Approximate values from a learned model (not calculations):

ML-r2SCAN meta-GGA predicts that NaPrW2O8 (P-1) has an average acoustic velocity of 2.64 km s⁻¹.
ML-r2SCAN meta-GGA gives ZrInFeAg2O6 (Pm) an average acoustic velocity of 2.87 km s⁻¹.
ML-r2SCAN meta-GGA gives LaMg2Ga2 (I4/mmm) an average acoustic velocity of 3.42 km s⁻¹.
ML-r2SCAN meta-GGA predicts that Zr5Al2N3 (R-3m) has an average acoustic velocity of 4.90 km s⁻¹.
ML-r2SCAN meta-GGA predicts that Ba2SrRuO6 (Fm-3m) has an average acoustic velocity of 2.91 km s⁻¹.
ML-r2SCAN meta-GGA predicts that Sc4Ge4Se3N3 (P2/m) has an average acoustic velocity of 3.01 km s⁻¹.
ML-r2SCAN meta-GGA predicts that Sc3Pd2Pt3 (Immm) has an average acoustic velocity of 2.25 km s⁻¹.
ML-r2SCAN meta-GGA gives Mn2CoRu (I-4m2) an average acoustic velocity of 3.34 km s⁻¹.
ML-r2SCAN meta-GGA predicts that LaLu4Ga6 (P-6m2) has an average acoustic velocity of 2.54 km s⁻¹.
ML-r2SCAN meta-GGA predicts that RaRuO4 (Pnma) has an average acoustic velocity of 1.72 km s⁻¹.
ML-r2SCAN meta-GGA gives AuGe (P63/mmc) an average acoustic velocity of 1.46 km s⁻¹.
ML-r2SCAN meta-GGA gives LiCa2Nd2In2Au2 (P63/mmc) an average acoustic velocity of 2.01 km s⁻¹.
ML-r2SCAN meta-GGA gives Ag3In8 (C2/m) an average acoustic velocity of 1.31 km s⁻¹.
ML-r2SCAN meta-GGA predicts that MgPtZn (Pnma) has an average acoustic velocity of 2.03 km s⁻¹.
ML-r2SCAN meta-GGA gives Y5Mg2AlIn5Co2 (Fmmm) an average acoustic velocity of 2.91 km s⁻¹.
ML-r2SCAN meta-GGA predicts that InTi4N (C2/c) has an average acoustic velocity of 3.57 km s⁻¹.
ML-r2SCAN meta-GGA predicts that BiInCr2Se6 (P21/m) has an average acoustic velocity of 2.14 km s⁻¹.
ML-r2SCAN+rVV10 predicts that C11H9Cl2NO5 (P-1) has an average acoustic velocity of 2.18 km s⁻¹.
ML-r2SCAN+rVV10 gives SrB2S4 (R-3) an average acoustic velocity of 2.30 km s⁻¹.
ML-r2SCAN meta-GGA gives Cd4SiF14 (P21/c) an average acoustic velocity of 2.16 km s⁻¹.
ML-r2SCAN meta-GGA predicts that YbCo2Ti2 (I4/mmm) has an average acoustic velocity of 2.57 km s⁻¹.
ML-r2SCAN meta-GGA gives Ni3GeAsPd (Cmmm) an average acoustic velocity of 2.55 km s⁻¹.
ML-r2SCAN meta-GGA gives CaMn4Sn6 (I-42m) an average acoustic velocity of 2.23 km s⁻¹.
ML-r2SCAN meta-GGA gives Y4Ti3Al7Cu2 (P63/mmc) an average acoustic velocity of 4.19 km s⁻¹.